Estimated by a model fitted to DFT

formula  system  theory  binding energy for P_Hf(+1) + O_i(-2) → P_Hf–O_i(-1) [eV]
polar orthorhombic HfO2  P_Hf-O_i pair  ML-estimated HSE06  1.28